Values estimated by a neural network for materials that may not exist:

[ML-r2SCAN+rVV10] La(111) coating on rock salt-type NaF(001) (remark: this method failed a lab check): work of separation = 0.4 J/m²
[ML-r2SCAN+rVV10] Y(0001) coating on Ga-ended 211 MAX-type Ti2GaC(0001) (remark: this method failed a lab check): work of separation = 3.1 J/m²